Output of a DFT surrogate for materials that may not exist.

ML-r²SCAN on a learned potential's paths predicts that V_Si migration in Si₆Ta₅ (space group P6₃/mcm) (path: the easiest) has a migration barrier E_m of 0.8 eV.
ML-r2SCAN predicts that the (10-1) surface of Ti2PtSi2 (space group C2/m) has a work function of 4.1 eV.
ML-DD-RSH-CAM gives Sn on Ge's site in GeS (space group Pnma) (remark: further charges may be stable) a (+/0) donor level above the valence band of 0.1 eV.
ML-r2SCAN predicts that a (113) slab of B₂C₂Mg (space group Pnma) (from the bulk band edges) has a valence band maximum below the vacuum level of 4.5 eV.
ML-PBEsol predicts that the (001) surface of MgRhAl4 (space group Pmma) has a work function of 3.8 eV.
ML-HSE06 gives a (11̄1) slab of KO₁₂RuScSr₂Te₂ (space group P1̄) (from the bulk band edges) a valence band maximum below the vacuum level of 6.1 eV.
ML-r2SCAN gives a (130) slab of BDy₄Fe₃Sb₈ (space group Cmmm) a work function of 4.2 eV.
ML-HSE06 predicts that C₁₈H₁₆Cl₂N₂O₂ (space group P1̄) has an estimated E_g of 3.9 eV.
ML-r2SCAN gives Ge₅Sc₆ (space group Ibam) an enthalpy of formation of -0.9 eV/atom.
ML-r2SCAN predicts that the (110) surface of MgCoB2 (space group Pnma) has a work function of 4.3 eV.
ML-r²SCAN+U+rVV10 predicts that CrCu₂Ga₃O₇ (space group R3m) has an enthalpy of formation of -1.8 eV/atom.
ML-r2SCAN predicts that a (001) slab of GeS₄Y₅ (space group I4/m) has a surface energy γ of 0.7 J m-2.
ML-r2SCAN gives largely disordered La₃Ru on an Al₂O₃ substrate (remark: a learned potential made the glass; this method failed a lab check) a gate electrode EWF of 3.2 eV.
ML-r2SCAN predicts that Si and Sc on each other's sites in Ba2Sc4GaSi3 (space group P-4m2) (charge: 0) has a formation energy of a pair of neighbouring anti-site defects of 2.3 eV.
ML-HSE06 gives Si₁₁.₃Y₉.₉Al₈.₅Ta₅.₇O₆₄.₅ glass (remark: a learned potential made the glass) an estimated band gap including tail states of 5.3 eV.
ML-r2SCAN predicts that Ce₃O₁₄Th₄ (space group C2/m) has a static dielectric constant ε_0 of 26.
ML-r²SCAN+rVV10 gives KC12(PF6) (space group P-1) an estimated E_g of 0.1 eV.
ML-r2SCAN gives Co₂K₁₂O₃S₆Te₅ (space group I4̄m2) a bulk modulus of 22 GPa.
ML-r2SCAN gives a-SiO₂/a-HfO₂ (oxide layer: 75% Zr + 25% Tl) (remark: a learned potential made the glass; this method failed a lab check; the HfO2 is largely crystalline) a V_th shift of -0.35 V.
ML-r2SCAN predicts that CoPb on amorphous HfO2 (remark: a learned potential made the glass; this method failed a lab check) has a gate electrode EWF of 4.2 eV.
ML-HSE06 on a learned potential's paths predicts that V_O migration in BCuO₂ (space group Fddd) (ion charge: -2, path: the easiest) has a migration barrier E_m of 0.9 eV.
ML-r2SCAN gives BaCo₂O₄ (space group Cmc2₁) a G of 28 GPa.
ML-r²SCAN+rVV10 gives Fm-3m Na2S(111) on P42/mnm FeGa3(001) (remark: this method failed a lab check) a work of separation of 0.7 J m-2.
ML-r2SCAN gives Ti12Co8SiPt3 (space group Immm) an ω_p of 2.5 eV.